# Surrogate-model predictions for real and hypothetical materials

1. YGa/InAlAs<sub>2</sub> (110) contact: ML-r2SCAN meta-GGA interface energy -0.70 J/m²
2. Pt<sub>3</sub>Sn/GaAs (100) contact: ML-r2SCAN meta-GGA interface energy 0.29 J/m²
3. Hf<sub>5</sub>Si<sub>3</sub>/ZnS (110) contact: ML-r2SCAN meta-GGA interface energy 0.21 J/m²
4. CoSi/BAs (110) contact: ML-r2SCAN meta-GGA interface energy 2.03 J/m²
5. TiNi<sub>2</sub>Ga/Si (100) contact, with segregated Au: ML-r2SCAN meta-GGA interface energy 0.48 J/m²
6. TaSn<sub>2</sub>/AlSb (110) contact: ML-r2SCAN meta-GGA interface energy 0.91 J/m²
7. Cu<sub>2</sub>As/Si (110) contact: ML-r2SCAN meta-GGA interface energy 0.47 J/m²
8. WRh3 on InAlP2(110): ML-r2SCAN meta-GGA interface energy 0.38 J/m²
9. Ti<sub>5</sub>Sn<sub>3</sub>/Si (111) contact, with segregated B: ML-r2SCAN meta-GGA interface energy 0.08 J/m²
10. IrSn on AlGaSb2(001): ML-r2SCAN meta-GGA interface energy 0.43 J/m²
11. ReB2 on Si(111): ML-r2SCAN meta-GGA interface energy 2.22 J/m²
12. GdB<sub>2</sub>/Ga<sub>2</sub>AsP (110) contact: ML-r2SCAN meta-GGA interface energy 0.10 J/m²
13. LaGe/c-BN (110) contact: ML-r2SCAN meta-GGA interface energy 2.77 J/m²
14. Pd<sub>2</sub>Ge/c-BN (001) contact: ML-r2SCAN meta-GGA interface energy 5.06 J/m²
15. PdSi/O-terminated diamond (111) contact: ML-r2SCAN meta-GGA interface energy -4.21 J/m²
16. Nb<sub>3</sub>Au<sub>2</sub>/GaP (100) contact: ML-r2SCAN meta-GGA interface energy 0.31 J/m²
17. Hf<sub>2</sub>Pd/InAlP<sub>2</sub> (001) contact: ML-r2SCAN meta-GGA interface energy -0.07 J/m²
18. Mo<sub>2</sub>N/GaAs (100) contact: ML-r2SCAN meta-GGA interface energy 1.22 J/m²
19. NbNi<sub>3</sub>/Ge (111) contact: ML-r2SCAN meta-GGA interface energy 0.60 J/m²
20. Pt<sub>2</sub>Sn<sub>3</sub>/CdZnTe<sub>2</sub> (110) contact: ML-r2SCAN meta-GGA interface energy 0.71 J/m²
21. YGa<sub>2</sub>/GaN (0001) contact: ML-r2SCAN meta-GGA interface energy 1.10 J/m²
22. Ni<sub>3</sub>B/Ge (111) contact: ML-r2SCAN meta-GGA interface energy 0.64 J/m²
23. Pd<sub>5</sub>B<sub>2</sub>/H-terminated diamond (111) contact: ML-r2SCAN meta-GGA interface energy 0.39 J/m²
24. YIn3 on Ge(110): ML-r2SCAN meta-GGA interface energy 0.44 J/m²